{"formula": "tetragonal Al5Cu(102) slab", "sg": "P4/mmm", "xc": "ML-DFT (PBEsol)", "γ_surf [J/m^2]": 1.05}